Estimates for ideal, clean interfaces

Co2AlSi2(01-11) on Ni2In3(0001) was studied in ML-r²SCAN+rVV10, where its work of separation equals 1.87 J m-2.
Within ML-r²SCAN+rVV10, Pm-3m ZrIr3(111) on P3121 Se(10-10) (remark: this method failed a lab check: work of separation) is found to have a work of separation of 3.02 J m-2.
cobalt aluminide (110)/tungsten carbide-type molybdenum monocarbide (10−11) was studied in ML-r²SCAN+rVV10 (remark: this method has passed no lab check, and failed one on pairs that react), where its work of separation equals 3.7 J m-2.